Learned estimates of DFT results (not first-principles results)

hexagonal La₃UO₆Cl₃ (space group P6₃/m) / ML-HSE06 / high-frequency dielectric constant 4.3
ScHgO2Cl (space group P21/m) / ML-r2SCAN and r2SCAN+rVV10 / high-frequency dielectric constant 4.4